The following values are all machine-learning estimates of the named functional's results, rather than calculations or measurements. Some random noise has been added.

Note that the surrogate r2SCAN interface segregation energy for Mg at a site normally held by Si at the interface that Si(001) forms with HfN (remark: an idealized interface) is -2.9 eV.
Entry for one Al atom in place of a host Zr atom and Ca on the Zr sublattice side by side in ZrO2 (P21/c): surrogate HSE06 defect binding energy (pair and separate parts all uncharged, positive means bound) = -0.2 eV.
The association energy (energy released on pairing, with all species neutral) that surrogate HSE06 assigns to the 1NN complex of an extra Au atom between lattice sites with Si on the S sublattice in bulk 2H-WS2 is 1.84 eV.
The surrogate HSE06 result for the neutral-state binding energy of Li occupying one Ga site adjacent to Zn substituting for Ga in In0.5Ga0.5As, with In and Ga in alternate (001) planes (the real alloy is mostly random) is 0.0 eV.
The surrogate HSE06 data give the pairwise binding energy for SiGe with Sb on the Ge sublattice sitting right next to substitutional In on the Ge site (remark: all defects neutral) as about 1.3 eV.
For SiGe (F-43m) with the Na_Ge substitutional defect sitting right next to one Cu atom in an interstitial position, surrogate HSE06 gives the pair binding energy (energy of the isolated neutral defects minus that of the neutral pair) as about 2.48 eV.
In the surrogate r2SCAN description of the Cu3Au(111)/IrO2(101) (rutile structure) boundary decorated with Cr at an areal density of 10.2 nm^-2 (remark: not checked against measurements), the relaxed interfacial work of separation is about 2.5 J/m².
